orthorhombic Ca₂GeSe₄ (Pnma) was studied in ML-r2SCAN and r2SCAN+rVV10, where its electronic polarizability volume equals 27.3 Å³ per formula unit.